GdSeBr [Pmmn] by ML-r²SCAN+rVV10 -> cohesive energy with spin-orbit coupling 4.83 eV/atom